Machine-learning estimates, not calculations

[estimated HSE06 hybrid DFT] α-aluminium oxide [R3̄c, rhombohedral], F_{O}–Be_{Al} pair: E_bind for Be_{Al}⁺ + F_{O}⁺ -> (Be_{Al}–F_{O})²⁺ (positive if bound) = 0.06 eV